About these data: all values are estimated by a machine-learned model of the named method and are neither calculated nor measured. Some random noise has been added.

Using surrogate hybrid DFT (HSE06), we find that the Eb for neutral pair from neutral constituents (isolated defects minus complex) for a defect pair of a Fe interstitial defect and As on the Si site (Fe(i)–As(Si)) in alpha-quartz SiO2 (P3_221) is 2.39 eV.
Here the E_bind (positive means attraction) for neutral defects for the C–vacancy complex (CO–VO) in anatase TiO2 is given by surrogate hybrid DFT (HSE06) as 2.60 eV.
The solute segregation energy (energy with the dopant at its preferred interface site less that with it in the semiconductor) obtained with surrogate DFT (r2SCAN) for substitutional boron on the Si site at the interface of Si(100) with an overlayer of a-HfSiO<sub>4</sub> (remark: an idealized interface; a learned potential made the glass) is -0.3 eV.
The surrogate r²SCAN+rVV10 prediction for the work of separation of the Cu(111)/NiGe(111) boundary decorated with 3.7 oxygen atoms per square nanometre (remark: this method has passed no lab check, and failed one on pairs that react) is about 2.03 J m⁻².
Q: What is the surrogate DFT (r2SCAN) bulk-to-interface segregation energy for one carbon atom in an interstitial position at an interface site in the Nb<sub>3</sub>Ge/Si(100) stack (remark: an idealized interface)? A: -2.53 eV.
